Machine-learning estimates, not calculations

Pm-3m VRh3(100)/R-3m RbLaO2(10-14) interface / ML-predicted r2SCAN+rVV10 (remark: this method failed a lab check: work of separation) / work of separation (WoS): 1.59 J m⁻²
Cmc2_1 Sr2Nb2O7(010)/R-3m RbNdO2(10-14) interface / ML-predicted r2SCAN+rVV10 / work of separation (WoS): 1 J m⁻²
I4/mcm Mo5Si3(100)/Pm-3m TbZn(100) interface / ML-predicted r2SCAN+rVV10 / work of separation (WoS): 3.73 J m⁻²
Pm-3m ZrIr3(111)/Fm-3m KH(100) interface / ML-predicted r2SCAN+rVV10 (remark: this method failed a lab check: work of separation) / work of separation (WoS): 1.19 J m⁻²
Fd-3m SrPd2(111)/I4/mcm Nb5Si3(101) interface / ML-predicted r2SCAN+rVV10 / work of separation (WoS): 2.62 J m⁻²
Pm-3m ScRh3(111)/C2/c Nb2O5(100) interface / ML-predicted r2SCAN+rVV10 (remark: this method failed a lab check: work of separation) / work of separation (WoS): 1.89 J m⁻²
R-3c Al2O3(11-23)/Pnma CaSnO3(010) interface / ML-predicted r2SCAN+rVV10 / work of separation (WoS): 1.84 J m⁻²
Ta(110) on Si-terminated Mo5Si3(110) (W5Si3 structure) / ML-predicted r2SCAN+rVV10 (remark: this method has passed no lab check, and failed one on pairs that react) / interfacial cleavage energy: 4.51 J m⁻²
P6_3/mmc BaAgP(10-10)/Pa-3 ZnSe2(100) interface / ML-predicted r2SCAN+rVV10 / work of separation (WoS): 0.87 J m⁻²
Fm-3m Cu(100)/P4/nmm BiOBr(001) interface / ML-predicted r2SCAN+rVV10 (remark: this method failed a lab check: work of separation) / work of separation (WoS): 0.49 J m⁻²
Fddd TiGe2(111) on P63/mmc Mg(10-10) / ML-predicted r2SCAN+rVV10 / work of separation (WoS): 1.58 J m⁻²
P4/mmm MnPt(101) on P6/mmm YB2(10-11) / ML-predicted r2SCAN+rVV10 / work of separation (WoS): 2.93 J m⁻²
I4/mmm Ca4P2O(001)/R-3m KLaO2(0001) interface / ML-predicted r2SCAN+rVV10 / work of separation (WoS): 0.24 J m⁻²
I4/mmm Rb2CaH4(001)/P6_3/mmc Na3As(0001) interface / ML-predicted r2SCAN+rVV10 / work of separation (WoS): 0.37 J m⁻²
Ga(010) on Si-terminated V3Si(111) (A15 structure) / ML-predicted r2SCAN+rVV10 (remark: this method has passed no lab check, and failed one on pairs that react) / interfacial cleavage energy: 2.77 J m⁻²
Pbca PdS2(001)/P2_1/c Ca3WO6(001) interface / ML-predicted r2SCAN+rVV10 / work of separation (WoS): 0.74 J m⁻²
I4_1/amd Sn(100)/F-43m ZnTe(111)A interface / ML-predicted r2SCAN+rVV10 (remark: this method failed a lab check: work of separation) / work of separation (WoS): 0.49 J m⁻²
Fd-3m YIr2(110)/I4/mmm WSi2(101) interface / ML-predicted r2SCAN+rVV10 / work of separation (WoS): 4.29 J m⁻²
I4/mmm TiAl3(001)/Amm2 BaTiO3(100) interface / ML-predicted r2SCAN+rVV10 (remark: this method failed a lab check: work of separation) / work of separation (WoS): 2 J m⁻²
Fm-3m TiC(100) on Pm-3m FeNi3(100) / ML-predicted r2SCAN+rVV10 / work of separation (WoS): 3.81 J m⁻²
P-62m Pd2Si(0001) on P42/mnm TaO2(100) / ML-predicted r2SCAN+rVV10 / work of separation (WoS): 1.32 J m⁻²
Fd-3m ZrW2(111)/I4/mmm NbPd3(101) interface / ML-predicted r2SCAN+rVV10 / work of separation (WoS): 5.36 J m⁻²
I-42d CuGaS2(110)/Fd-3m Lu2Sn2O7(110) interface / ML-predicted r2SCAN+rVV10 / work of separation (WoS): 0.91 J m⁻²
I4/mmm Sr3Ti2O7(001) on P-3m1 AgScSe2(10-12) / ML-predicted r2SCAN+rVV10 / work of separation (WoS): 1.04 J m⁻²
Pm-3m Ni3Si(100)/P2_13 RuSi(100) interface / ML-predicted r2SCAN+rVV10 (remark: this method failed a lab check: work of separation) / work of separation (WoS): 4.61 J m⁻²
P6/mmm NbAu2(10-10)/P-3m1 CaO2H2(0001) interface / ML-predicted r2SCAN+rVV10 (remark: this method failed a lab check: work of separation) / work of separation (WoS): 1.6 J m⁻²
C2/m Sr2Ru3O10(100)/Fdd2 PtF4(100) interface / ML-predicted r2SCAN+rVV10 (remark: this method failed a lab check: work of separation) / work of separation (WoS): 0.95 J m⁻²
P6/mmm TaB2(0001)/Pm-3m CuAu3(111) interface / ML-predicted r2SCAN+rVV10 / work of separation (WoS): 3.89 J m⁻²
Fd-3m ScNi2(111)/I4_1md NbAs(001) interface / ML-predicted r2SCAN+rVV10 / work of separation (WoS): 4.37 J m⁻²
Im-3m W(110) on R-3m PtTe(0001) / ML-predicted r2SCAN+rVV10 / work of separation (WoS): 2.13 J m⁻²
P4/mmm Ba2Nb5O9(001)/Pnma TiB(001) interface / ML-predicted r2SCAN+rVV10 / work of separation (WoS): 3.46 J m⁻²
Fm-3m HfC(100) on Pm-3m YAg(110) / ML-predicted r2SCAN+rVV10 / work of separation (WoS): 2.03 J m⁻²